According to ML-r²SCAN, SrIn4S7 (Pmn21) (at 300 K) has a lattice thermal conductivity κL for 100 nm grains of 0.57 W/(m·K). At the ML-r²SCAN level, ScTaMn4 (P3m1) shows an energy of the lowest plasmon mode of 16.0 eV. At the ML-r²SCAN level, CaLaZn₂Ni (P4/mmm, no. 123) shows an incompressibility K of 55 GPa. At the ML-HSE06 level, NbSn₃Ge₃As₆Ir (P1, no. 1) shows a magnetic moment of 0.000 μB per atom.